Approximate values from a learned model for known or invented materials (not calculations)

ML-r²SCAN + spin-orbit coupling run on Cs₃RbAu₂P₂ [Pm] finished: hole-band spin splitting = 0.18 meV
ML-DFT (r2SCAN) run on Ni₁₅As₈Rh₅S₃F [P4/mbm] finished: ρ × λ (best axis) = 13.5 ×10⁻¹⁶ Ω m²
ML-r²SCAN+rVV10 run on MgBe₂Te₃ [Cc] finished: F_vib(100 K) = 38.7 meV atom⁻¹
ML-DFT (r2SCAN) run on CaZn₂F₆ [C2/m] finished: rate of change of the band gap with pressure = 22 meV/GPa
ML-DFT (r2SCAN) run on KZn₂AlO₄ [I4̄2m] finished: vl = 6.23 km s⁻¹
ML-DFT (r2SCAN) run on Cs2RuF6 [P-3m1] finished: maximum local spin magnetic moment μ_spin within a sphere = 1.15 μB
ML-DFT (r2SCAN) run on Pb₃La₂Zn₃ [P6̄2m] finished: average imaginary part of the interband relative permittivity (800–2500 nm) = 37.9
ML-r²SCAN+rVV10 run on MnAl₂Se₂S₂ [P2₁] finished: electron effective mass mn* (density of states) = 3.5 m_e